| Formula | Theory | Remark | n(633 nm) |
|---|---|---|---|
| glassy GeO2–Sc2O3–SiO2 (62 mol% GeO2, 17 mol% Sc2O3, 21.1 mol% SiO2) | ML-r²SCAN with HSE06's shift | a learned potential made the glass; this method failed a lab check | 1.757 |
| glassy CaO–Al2O3–In2O3 (63 mol% CaO, 23.3 mol% Al2O3, 13.7 mol% In2O3) | ML-r²SCAN with HSE06's shift | a learned potential made the glass; this method failed a lab check | 1.810 |
| glassy In2O3–SiO2–ZnO (25 mol% In2O3, 41.2 mol% SiO2, 33.8 mol% ZnO) | ML-r²SCAN with HSE06's shift | a learned potential made the glass; this method failed a lab check | 1.846 |
| amorphous Zr67La33 oxynitride with 16% N | ML-r²SCAN with HSE06's shift | a learned potential made the glass; this method failed a lab check | 2.256 |
| glassy In2O3–HfO2–WO3 (53.8 mol% In2O3, 29.2 mol% HfO2, 16.9 mol% WO3) | ML-r²SCAN with HSE06's shift | a learned potential made the glass; this method failed a lab check | 2.091 |
| amorphous Si54C39Mo7 at 2.484 g/cm³ | ML-r²SCAN with HSE06's shift | a learned potential made the glass; this method failed a lab check | 3.09 |
| glassy Ta2O5–SiO2–HfO2–TiO2 (50.4 mol% Ta2O5, 21.1 mol% SiO2, 18 mol% HfO2, 10.5 mol% TiO2) | ML-r²SCAN with HSE06's shift | a learned potential made the glass; this method failed a lab check | 2.021 |
| glassy In2O3–SnO2–B2O3 (40.8 mol% In2O3, 40 mol% SnO2, 19.2 mol% B2O3) | ML-r²SCAN with HSE06's shift | a learned potential made the glass; this method failed a lab check | 1.982 |
| glassy Ta2O5–HfO2–Sc2O3 (53.7 mol% Ta2O5, 37.4 mol% HfO2, 8.9 mol% Sc2O3) | ML-r²SCAN with HSE06's shift | a learned potential made the glass; this method failed a lab check | 2.099 |
| glassy HfO2–Al2O3–ZrO2 (43.4 mol% HfO2, 20.5 mol% Al2O3, 36.1 mol% ZrO2) | ML-r²SCAN with HSE06's shift | a learned potential made the glass; this method failed a lab check | 2.012 |
| amorphous B61Si26Pd13 oxide | ML-r²SCAN with HSE06's shift | a learned potential made the glass; this method failed a lab check | 1.565 |
| amorphous Al74Bi26 oxide | ML-r²SCAN with HSE06's shift | a learned potential made the glass; this method failed a lab check | 1.931 |
| amorphous Al88Fe12 oxide | ML-r²SCAN with HSE06's shift | a learned potential made the glass; this method failed a lab check | 1.735 |
| glassy HfO2–ZrO2–Ta2O5 (75.4 mol% HfO2, 19.9 mol% ZrO2, 4.7 mol% Ta2O5) | ML-r²SCAN with HSE06's shift | a learned potential made the glass; this method failed a lab check | 2.125 |
| glassy Al2O3–CaO–Ta2O5 (31.9 mol% Al2O3, 51.9 mol% CaO, 16.3 mol% Ta2O5) | ML-r²SCAN with HSE06's shift | a learned potential made the glass; this method failed a lab check | 1.804 |
| glassy SnO2–Al2O3 (78.8 mol% SnO2, 21.2 mol% Al2O3) | ML-r²SCAN with HSE06's shift | a learned potential made the glass; this method failed a lab check | 1.958 |
| amorphous Mg66Y34 oxide | ML-r²SCAN with HSE06's shift | a learned potential made the glass; this method failed a lab check | 1.840 |
| glassy GeO2–Ga2O3–Al2O3 (76.5 mol% GeO2, 14.8 mol% Ga2O3, 8.6 mol% Al2O3) | ML-r²SCAN with HSE06's shift | a learned potential made the glass; this method failed a lab check | 1.724 |
| amorphous Bi67Ta33 oxide | ML-r²SCAN with HSE06's shift | a learned potential made the glass; this method failed a lab check | 2.305 |
| glassy Si0.6Bi0.4O1.1N0.47 | ML-r²SCAN with HSE06's shift | a learned potential made the glass; this method failed a lab check | 2.043 |
| amorphous Al60Hf40 oxide | ML-r²SCAN with HSE06's shift | a learned potential made the glass; this method failed a lab check | 1.871 |
| amorphous Mg81Hf19 oxide | ML-r²SCAN with HSE06's shift | a learned potential made the glass; this method failed a lab check | 1.799 |
| amorphous Al56Zr36Si8 oxynitride with 50% N | ML-r²SCAN with HSE06's shift | a learned potential made the glass; this method failed a lab check | 2.185 |
| amorphous Si72Cu14Ti14 oxide | ML-r²SCAN with HSE06's shift | a learned potential made the glass; this method failed a lab check | 1.612 |